* CdZnTe2 (P-4m2), La on Cd's site: ML-HSE06 (remark: further charges may be stable) (0/1+) level relative to the valence band maximum 1.79 eV